Machine-learning estimates, not calculations

Crystal & Theory & Remark & Result \\
\hline
Fm-3m ScSe(100) on Pnnm CrB4(101) & ML-estimated r2SCAN+rVV10 & - & work per unit area to separate the interface into two free surfaces 2.05 J/m² \\
Sc(0001) in contact with ZrO2(−111) (baddeleyite type) & ML-estimated r2SCAN+rVV10 & this method failed a lab check: a work of adhesion's change between two substrates & reversible work per unit area to separate the interface into two free surfaces 2.32 J/m² \\
ThIr5(11-21) deposited on AlTi4N3(0001) & ML-estimated r2SCAN+rVV10 & - & work per unit area to separate the interface into two free surfaces 5.64 J/m² \\
Ca3Ti2O7(110) deposited on Rb2PtC2(10-10) & ML-estimated r2SCAN+rVV10 & - & work per unit area to separate the interface into two free surfaces 0.73 J/m² \\
Cmcm ZrGe2(010) on P63/mmc ZrNi3(10-11) & ML-estimated r2SCAN+rVV10 & - & work per unit area to separate the interface into two free surfaces 4.31 J/m² \\
P4/mmm FePt(101) on Pm-3m PrMg(111) & ML-estimated r2SCAN+rVV10 & - & work per unit area to separate the interface into two free surfaces 3.41 J/m² \\
Pnma IrGe(001) on P42/mnm SnO2(101) & ML-estimated r2SCAN+rVV10 & this method failed a lab check: work of separation & work per unit area to separate the interface into two free surfaces 1.48 J/m² \\
cubic PbTiO3(110) deposited on RbGeI3(110) & ML-estimated r2SCAN+rVV10 & - & work per unit area to separate the interface into two free surfaces 0.28 J/m² \\
Cr(100) deposited on Ti3Al(0001) & ML-estimated r2SCAN+rVV10 & - & work per unit area to separate the interface into two free surfaces 3.21 J/m² \\
I-42d AgAlTe2(101) on F-43m ZrCoBi(110) & ML-estimated r2SCAN+rVV10 & - & work per unit area to separate the interface into two free surfaces 1.3 J/m² \\
SrPd5(10-10) deposited on Cs2S(001) & ML-estimated r2SCAN+rVV10 & this method failed a lab check: work of separation & work per unit area to separate the interface into two free surfaces 1.13 J/m² \\
NbSe3(10-1) deposited on cubic C(110) & ML-estimated r2SCAN+rVV10 & this method failed a lab check: work of separation & work per unit area to separate the interface into two free surfaces 0.45 J/m² \\
YSi(001) deposited on Fe3Al(100) & ML-estimated r2SCAN+rVV10 & - & work per unit area to separate the interface into two free surfaces 2.73 J/m² \\
P213 PtAl(110) on Pnma Co2Si(100) & ML-estimated r2SCAN+rVV10 & - & work per unit area to separate the interface into two free surfaces 3.99 J/m² \\
C2/m CoGe(110) on Fm-3m Ag(110) & ML-estimated r2SCAN+rVV10 & - & work per unit area to separate the interface into two free surfaces 2.17 J/m² \\
HfIr3(111) deposited on RuGa2(010) & ML-estimated r2SCAN+rVV10 & this method failed a lab check: work of separation & work per unit area to separate the interface into two free surfaces 4.08 J/m² \\
R-3m CsICl2(01-12) on R-3 Ba2BiSbO6(0001) & ML-estimated r2SCAN+rVV10 & - & work per unit area to separate the interface into two free surfaces 0.32 J/m² \\
ScPt3(100) deposited on LiI(100) & ML-estimated r2SCAN+rVV10 & this method failed a lab check: work of separation & work per unit area to separate the interface into two free surfaces 0.92 J/m² \\
Pmmn CuTe(001) on R-3m NaInS2(10-11) & ML-estimated r2SCAN+rVV10 & this method failed a lab check: work of separation & work per unit area to separate the interface into two free surfaces 0.23 J/m² \\
CaTe(100) deposited on InAs(100) & ML-estimated r2SCAN+rVV10 & - & work per unit area to separate the interface into two free surfaces 0.78 J/m² \\
IrGe(101) deposited on Nb2B3(010) & ML-estimated r2SCAN+rVV10 & - & work per unit area to separate the interface into two free surfaces 4.26 J/m² \\
NiSi2(110) deposited on Bi2O3(10-1) & ML-estimated r2SCAN+rVV10 & this method failed a lab check: work of separation & work per unit area to separate the interface into two free surfaces 0.61 J/m² \\
FePd(101) deposited on Cu3Au(111) & ML-estimated r2SCAN+rVV10 & - & work per unit area to separate the interface into two free surfaces 3.4 J/m² \\
MgSiN2(100) deposited on Sr4P2O(001) & ML-estimated r2SCAN+rVV10 & - & work per unit area to separate the interface into two free surfaces 1.74 J/m² \\